Learned estimates of DFT results for real and hypothetical materials (not calculations).

K<sub>4</sub>MnAs<sub>2</sub>S<sub>8</sub> (No. 1), neutral vacancy on the K sublattice, μ_K at the K-rich limit | ML-r²SCAN+rVV10 | formation energy 3.6 eV
CaNi<sub>6</sub>B<sub>4</sub> (No. 164), neutral vacancy on the Ni sublattice, μ_Ni at the Ni-rich limit | ML-DFT (r2SCAN) | formation energy 1.7 eV
Hg<sub>5</sub>Ni<sub>3</sub>O<sub>8</sub> (No. 166), neutral vacancy on the Hg sublattice, μ_Hg at the Hg-rich limit | ML-DFT (r2SCAN) | formation energy 2.0 eV
Mg<sub>3</sub>Bi<sub>2</sub>Se<sub>6</sub> (No. 166), neutral vacancy on the Se sublattice, μ_Se at the Se-rich limit | ML-HSE06+D3 | formation energy 2.2 eV
Cu<sub>2</sub>ZrTe<sub>3</sub> (No. 12), neutral vacancy on the Zr sublattice, μ_Zr at the Zr-rich limit | ML-DFT (r2SCAN) | formation energy 4.1 eV
SrNiF<sub>4</sub> (No. 36), neutral vacancy on the Sr sublattice, μ_Sr at the Sr-rich limit | ML-r²SCAN+U | formation energy 12.0 eV
Ti6Zn7Al16 (Fm-3m), neutral Ti vacancy, Ti-rich | ML-DFT (r2SCAN) | formation energy 1.8 eV
ordered ZnS<sub>0.8</sub>Se<sub>0.2</sub> (No. 82), neutral vacancy on the Se sublattice, μ_Se at the Se-rich limit | ML-r²SCAN+rVV10 | formation energy 4.1 eV
Cu<sub>2</sub>SbS<sub>2</sub> (No. 12), neutral vacancy on the S sublattice, μ_S at the S-rich limit | ML-r²SCAN+rVV10 | formation energy 1.7 eV
Co<sub>6</sub>Al<sub>19</sub> (No. 12), neutral vacancy on the Co sublattice, μ_Co at the Co-rich limit | ML-DFT (r2SCAN) | formation energy 1.8 eV
Pt2AgZn (R-3m), neutral Zn vacancy, Zn-rich | ML-DFT (r2SCAN) | formation energy 2.0 eV
PbZrO<sub>4</sub> (No. 4), neutral vacancy on the O sublattice, μ_O at the O-rich limit | ML-DFT (r2SCAN) | formation energy 1.8 eV
SrTa<sub>8</sub>O<sub>14</sub> (No. 55), neutral vacancy on the O sublattice, μ_O at the O-rich limit | ML-DFT (r2SCAN) | formation energy 5.6 eV
Sr<sub>2</sub>Nb<sub>2</sub>O<sub>5</sub> (No. 123), neutral vacancy on the Nb sublattice, μ_Nb at the Nb-rich limit | ML-DFT (r2SCAN) | formation energy 1.2 eV
NiLa<sub>2</sub>Cu<sub>2</sub>O<sub>6</sub> (No. 139), neutral vacancy on the La sublattice, μ_La at the La-rich limit | ML-DFT (r2SCAN) | formation energy 10.1 eV
MgAu2F8 (P21/c), neutral F vacancy, F-rich | ML-DFT (r2SCAN) | formation energy 2.8 eV
Co<sub>21</sub>Ag<sub>2</sub>B<sub>6</sub> (No. 225), neutral vacancy on the Co sublattice, μ_Co at the Co-rich limit | ML-DFT (r2SCAN) | formation energy 1.0 eV
Ba2C3 (Cmce), neutral Ba vacancy, Ba-rich | ML-DFT (r2SCAN) | formation energy 2.3 eV
RbInW<sub>2</sub>O<sub>8</sub> (No. 164), neutral vacancy on the O sublattice, μ_O at the O-rich limit | ML-DFT (r2SCAN) | formation energy 4.9 eV
Tm2Zr5P2S6 (P-3m1), neutral S vacancy, S-rich | ML-DFT (r2SCAN) | formation energy 4.2 eV
AuGa<sub>2</sub> (No. 63), neutral vacancy on the Au sublattice, μ_Au at the Au-rich limit | ML-DFT (r2SCAN) | formation energy 1.0 eV
La<sub>3</sub>Pd<sub>2</sub>Se<sub>6</sub>S<sub>4</sub> (No. 119), neutral vacancy on the S sublattice, μ_S at the S-rich limit | ML-DFT (r2SCAN) | formation energy 0.9 eV
YIn<sub>3</sub>O<sub>6</sub> (No. 206), neutral vacancy on the O sublattice, μ_O at the O-rich limit | ML-DFT (r2SCAN) | formation energy 4.5 eV
NaTaWN<sub>4</sub> (No. 11), neutral vacancy on the N sublattice, μ_N at the N-rich limit | ML-DFT (r2SCAN) | formation energy 2.2 eV
Nb<sub>2</sub>SbS<sub>2</sub> (No. 11), neutral vacancy on the Sb sublattice, μ_Sb at the Sb-rich limit | ML-DFT (r2SCAN) | formation energy 1.9 eV
Zr<sub>2</sub>InC (No. 194), neutral vacancy on the In sublattice, μ_In at the In-rich limit | ML-DFT (r2SCAN) | formation energy 2.8 eV
Zn<sub>2</sub>Sn<sub>5</sub>Se<sub>12</sub> (No. 2), neutral vacancy on the Se sublattice, μ_Se at the Se-rich limit | ML-DFT (r2SCAN) | formation energy 1.2 eV
GeS2 (P42/nmc), neutral S vacancy, S-rich | ML-DFT (r2SCAN) | formation energy 1.4 eV
Cd<sub>10</sub>As<sub>2</sub>Se<sub>7</sub> (No. 12), neutral vacancy on the Se sublattice, μ_Se at the Se-rich limit | ML-DFT (r2SCAN) | formation energy 2.4 eV
YPt<sub>2</sub>Ge (No. 62), neutral vacancy on the Ge sublattice, μ_Ge at the Ge-rich limit | ML-r²SCAN+rVV10 | formation energy 2.0 eV
Ra<sub>12</sub>Al<sub>9</sub>GaN<sub>18</sub> (No. 4), neutral vacancy on the N sublattice, μ_N at the N-rich limit | ML-DFT (r2SCAN) | formation energy 2.5 eV
Cr<sub>2</sub>GaSbO<sub>6</sub> (No. 146), neutral vacancy on the O sublattice, μ_O at the O-rich limit | ML-DFT (r2SCAN) | formation energy 4.6 eV